trigonal Li3NaS4Sr2 [P3m1]
functional: ML-r2SCAN meta-GGA
orientation-averaged linear expansion coefficient α(300 K): 19.2 ×10⁻⁶ K⁻¹

ZrTiN2 [R-3m]
functional: ML-r2SCAN, quasi-harmonic to first order
average linear CTE at 300 K (r2SCAN): 7.4 ×10⁻⁶ K⁻¹

monoclinic AsB8Mo3 [P21/m]
functional: ML-r2SCAN, quasi-harmonic to first order
average linear CTE at 300 K (r2SCAN): 5.4 ×10⁻⁶ K⁻¹

monoclinic AlGe2LiSe4 [P21/c]
functional: ML-r2SCAN, quasi-harmonic to first order
average linear CTE at 300 K (r2SCAN): 18.4 ×10⁻⁶ K⁻¹

cubic Co3InN [Pm-3m]
functional: ML-r2SCAN meta-GGA
orientation-averaged linear expansion coefficient α(300 K): 11.4 ×10⁻⁶ K⁻¹

tetragonal Ge2NbSc2Ta [P-4m2]
functional: ML-r2SCAN, quasi-harmonic to first order
average linear CTE at 300 K (r2SCAN): 8.2 ×10⁻⁶ K⁻¹

monoclinic Mg2Ru2Si [C2/c]
functional: ML-r2SCAN, quasi-harmonic to first order
average linear CTE at 300 K (r2SCAN): 9.3 ×10⁻⁶ K⁻¹

trigonal AlIr4Mg3 [P-31m]
functional: ML-r2SCAN, quasi-harmonic to first order
average linear CTE at 300 K (r2SCAN): 9.1 ×10⁻⁶ K⁻¹

chalcopyrite zinc tin antimonide
functional: ML-r2SCAN+rVV10
orientation-averaged linear expansion coefficient α(300 K): 7.0 ×10⁻⁶ K⁻¹

monoclinic Ba3CuO9Ta2 [P21]
functional: ML-r2SCAN, quasi-harmonic to first order
average linear CTE at 300 K (r2SCAN): 10.3 ×10⁻⁶ K⁻¹

BeSn(PO4)2 [C2]
functional: ML-r2SCAN meta-GGA
orientation-averaged linear expansion coefficient α(300 K): 7.1 ×10⁻⁶ K⁻¹

PrPd2S2 [I4/mmm]
functional: ML-r2SCAN meta-GGA
orientation-averaged linear expansion coefficient α(300 K): 16.0 ×10⁻⁶ K⁻¹